Machine-learning estimates for real and hypothetical materials (not calculations).

[ML-r²SCAN] crystalline RuTi electrode on a-ZrO2 (remark: a learned potential made the glass; this method failed a lab check): effective workfunction Φ_eff = 3.83 eV
[ML-r²SCAN] SrTi electrode on a-ZrO2, with 7 interfacial O atoms per nm² (remark: a learned potential made the glass; this method failed a lab check): effective workfunction Φ_eff = 3.50 eV
[ML-r²SCAN] crystalline Ti3Fe electrode on a-Al2O3 (remark: a learned potential made the glass; this method failed a lab check): effective workfunction Φ_eff = 3.74 eV
[ML-r²SCAN] Ru3Os electrode on a-HfO2 (remark: a learned potential made the glass; this method failed a lab check): effective workfunction Φ_eff = 4.38 eV